Approximate values from a learned model (not first-principles results).

ML-r2SCAN+rVV10 with HSE06 band edges gives R-3m CdCN2(11-20) on P-3m1 CaMg2N2(10-11) a hole barrier from CdCN<sub>2</sub> into CaMg<sub>2</sub>N<sub>2</sub> of -0.93 eV.
ML-r2SCAN+rVV10 with HSE06 band edges predicts that F-43m YPtSb(110) on I222 Ag2BaSnSe4(100) has a hole barrier from YPtSb into Ag<sub>2</sub>BaSnSe<sub>4</sub> of 0.37 eV.
ML-r2SCAN+rVV10 with HSE06 band edges predicts that monoclinic ScAl<sub>3</sub>N<sub>4</sub>(010) [wurtzite (11-20)] with a trigonal ZrS<sub>2</sub>(0001) overlayer has a hole barrier from ZrS<sub>2</sub> into ScAl<sub>3</sub>N<sub>4</sub> of -0.20 eV.
ML-r2SCAN+rVV10 with HSE06 band edges gives palmierite-type Ba<sub>3</sub>P<sub>2</sub>O<sub>8</sub>(0001) with a cubic NaF(100) overlayer a hole barrier from NaF into Ba<sub>3</sub>P<sub>2</sub>O<sub>8</sub> of -2.48 eV.
ML-r2SCAN+rVV10 with HSE06 band edges predicts that rhombohedral CaCN<sub>2</sub>(01-12) with a cubic KCl(100) overlayer has a hole barrier from KCl into CaCN<sub>2</sub> of -2.23 eV.
ML-r2SCAN+rVV10 with HSE06 band edges predicts that cubic Si(110) with a cubic BaF<sub>2</sub>(111) overlayer, coincidence cell 3 has a hole barrier from BaF<sub>2</sub> into Si of -5.70 eV.
ML-r2SCAN+rVV10 with HSE06 band edges gives tetragonal Pb<sub>2</sub>ZrTiO<sub>6</sub>(110) [perovskite (100)] with a tetragonal Ba<sub>2</sub>ZnN<sub>2</sub>(001) overlayer a hole barrier from Ba<sub>2</sub>ZnN<sub>2</sub> into Pb<sub>2</sub>ZrTiO<sub>6</sub> of 1.12 eV.
ML-r2SCAN+rVV10 with HSE06 band edges predicts that F-43m CdS(100) on P-421m BaSe3(001) has a hole barrier from CdS into BaSe<sub>3</sub> of -0.30 eV.
ML-r2SCAN+rVV10 with HSE06 band edges gives monoclinic LaTaO<sub>4</sub>(001) with a monoclinic ZrO<sub>2</sub>(11-1) overlayer a hole barrier from ZrO<sub>2</sub> into LaTaO<sub>4</sub> of 0.02 eV.
ML-r2SCAN+rVV10 with HSE06 band edges predicts that trigonal GeO<sub>2</sub>(10-10) with a trigonal CaO<sub>2</sub>H<sub>2</sub>(0001) overlayer, coincidence cell 2 has a hole barrier from CaO<sub>2</sub>H<sub>2</sub> into GeO<sub>2</sub> of 0.80 eV.
ML-r2SCAN+rVV10 with HSE06 band edges gives cubic Ba<sub>2</sub>MgWO<sub>6</sub>(100) with a tetragonal ScVO<sub>4</sub>(101) overlayer a hole barrier from ScVO<sub>4</sub> into Ba<sub>2</sub>MgWO<sub>6</sub> of -0.36 eV.
ML-r2SCAN+rVV10 with HSE06 band edges gives hexagonal GaN(0001)A with a cubic CaO(100) overlayer a hole barrier from CaO into GaN of -0.97 eV.
ML-r2SCAN+rVV10 with HSE06 band edges predicts that hexagonal MoSe<sub>2</sub>(0001) with a rhombohedral NaErS<sub>2</sub>(0001) overlayer (remark: 4f levels left out) has a hole barrier from NaErS<sub>2</sub> into MoSe<sub>2</sub> of 0.76 eV.
ML-r2SCAN+rVV10 with HSE06 band edges predicts that cubic BaSnO<sub>3</sub>(100) with a cubic KBr(100) overlayer, coincidence cell 2 has a hole barrier from KBr into BaSnO<sub>3</sub> of 0.03 eV.
ML-r2SCAN+rVV10 with HSE06 band edges predicts that cubic Si(110) with a tetragonal CdSnP<sub>2</sub>(101) overlayer, coincidence cell 2 has a hole barrier from CdSnP<sub>2</sub> into Si of -0.06 eV.
ML-r2SCAN+rVV10 with HSE06 band edges gives cubic SrF<sub>2</sub>(110) with an orthorhombic Sr<sub>2</sub>SnS<sub>4</sub>(100) overlayer, coincidence cell 3 a hole barrier from Sr<sub>2</sub>SnS<sub>4</sub> into SrF<sub>2</sub> of 3.66 eV.